| Compound | Space group | Method | Fröhlich coupling constant α for electrons |
|---|---|---|---|
| orthorhombic niobium pentoxide | Pmmn | ML-r²SCAN | 1.93 |